Machine-learning estimates, not calculations

With estimated hybrid DFT (HSE06), we obtain for substitutional chlorine on the oxygen site paired with interstitial copper in bixbyite Y2O3 a pairing energy (Fermi level at the conduction band minimum, positive if bound) of 0.31 eV.
Calculations on substitutional barium on the aluminum site paired with substitutional scandium on the aluminum site in B3 AlAs with surrogate hybrid DFT (HSE06) yield a pairing energy ((Ba_Al–Sc_Al)^+1 formed from Ba_Al^+1 + Sc_Al^0, positive if bound) of 0.11 eV.
With surrogate hybrid DFT (HSE06), we obtain for substitutional hafnium on the zirconium site paired with interstitial nitrogen in monoclinic ZrO2 (P21/c) a pairing energy ((Hf_Zr–N_i)^+3 formed from Hf_Zr^0 + N_i^+3, positive if bound) of 0.18 eV.
Calculations on interstitial N next to interstitial N in monoclinic HfO2 (P21/c) with ML-predicted hybrid DFT (HSE06) (remark: shallow levels aren't counted) yield a trap level Et − Ev (0/-2) of 3.18 eV.
With surrogate hybrid DFT (HSE06), we obtain for interstitial lithium paired with interstitial nickel in CaF2 (Fm-3m) (remark: shallow levels aren't counted) a trap level Et − Ev (+2/+1) of 4.67 eV.
With estimated hybrid DFT (HSE06), we obtain for substitutional platinum on the carbon site paired with interstitial sodium in 4H-SiC (P63mc) a pairing energy (neutral pair from neutral constituents, positive if bound) of 1.88 eV.
Calculations on diffusion of silicon-site tin via silicon vacancies in diamond-cubic Si (Fd-3m) (charge state +1) with ML-predicted DFT (r2SCAN) yield a migration barrier of 1.66 eV.
With estimated hybrid DFT (HSE06), we obtain for interstitial niobium (Nb_i) diffusion in α-quartz GeO2 (P3121) (charge state +1) a migration barrier of 1.62 eV.
Calculations on O on Si's site next to P on Ge's site in zinc-blende SiGe (F-43m) (an ordered alloy) with estimated hybrid DFT (HSE06) yield a pairing energy (Fermi level at the valence band maximum, positive if bound) of 0.34 eV.
With ML-hybrid DFT (HSE06), we obtain for B on N's site next to interstitial Mn in h-BN (P63/mmc) a pairing energy ((B_N–Mn_i)^0 formed from B_N^-1 + Mn_i^+1, positive if bound) of 3.93 eV.
With ML-hybrid DFT (HSE06), we obtain for substitutional copper on the aluminum site paired with substitutional tellurium on the oxygen site in alpha-Al2O3 (remark: shallow levels aren't counted) a trap level Et − Ev (+2/+1) of 1.96 eV.
Calculations on interstitial cadmium (Cd_i) diffusion in wurtzite AlN (P63mc) (charge state +2) with ML-estimated DFT (r2SCAN) yield a migration barrier of 0.93 eV.
Calculations on substitutional yttrium on the tin site paired with interstitial sodium in tetragonal rutile SnO2 with ML-estimated hybrid DFT (HSE06) yield a pairing energy (neutral pair from neutral constituents, positive if bound) of 2.72 eV.
Calculations on substitutional copper on the tin site paired with substitutional fluorine on the oxygen site in alpha-SnO with ML-hybrid DFT (HSE06) (remark: shallow levels aren't counted) yield a trap level Et − Ev (+1/0) of 0.04 eV.
Calculations on substitutional tin on the gallium site paired with a nitrogen self-interstitial in hexagonal GaN with surrogate hybrid DFT (HSE06) (remark: shallow levels aren't counted) yield a trap depth Ec − Et (+2/+1) of 2.05 eV.
With ML-predicted hybrid DFT (HSE06), we obtain for Be on Ga's site next to interstitial F in β-Ga2O3 (C2/m) (remark: shallow levels aren't counted) a trap level Et − Ev (-1/-2) of 2.2 eV.
With ML-predicted hybrid DFT (HSE06), we obtain for substitutional fluorine on the oxygen site paired with substitutional antimony on the scandium site in cubic Sc2O3 (Ia-3) a pairing energy ((F_O–Sb_Sc)^+1 formed from F_O^+1 + Sb_Sc^0, positive if bound) of 0.39 eV.
With ML-estimated hybrid DFT (HSE06), we obtain for substitutional rhenium on the zirconium site paired with substitutional tungsten on the hafnium site in ordered Hf0.5Zr0.5O2 (Pc) (atomically ordered alloy) (remark: shallow levels aren't counted) a trap depth Ec − Et (+5/+4) of 3.31 eV.
Calculations on a substitutional tellurium impurity paired with a substitutional zinc impurity in diamond-cubic Ge with estimated hybrid DFT (HSE06) yield a pairing energy (Fermi level in the middle of the gap, positive if bound) of 1.45 eV.
Calculations on interstitial potassium paired with interstitial manganese in zircon-type ZrSiO4 with estimated hybrid DFT (HSE06) yield a pairing energy (neutral pair from neutral constituents, positive if bound) of 1.43 eV.
With estimated hybrid DFT (HSE06), we obtain for Fe on Be's site next to Mg on Be's site in wurtzite BeO (P63mc) (remark: shallow levels aren't counted) a trap level Et − Ev (0/-1) of 7.45 eV.
Calculations on interstitial cobalt (Co_i) diffusion in zincblende CdTe (F-43m) (charge state +1) with estimated hybrid DFT (HSE06) yield a migration barrier of 0.5 eV.
With ML-predicted hybrid DFT (HSE06), we obtain for substitutional beryllium on the gallium site paired with interstitial chlorine in zincblende GaAs a pairing energy ((Be_Ga–Cl_i)^-2 formed from Be_Ga^-1 + Cl_i^-1, positive if bound) of 0 eV.
With estimated hybrid DFT (HSE06), we obtain for Ag on Hf's site next to La on Hf's site in HfSiO4 (I41/amd) a pairing energy ((Ag_Hf–La_Hf)^-1 formed from Ag_Hf^0 + La_Hf^-1, positive if bound) of 0.43 eV.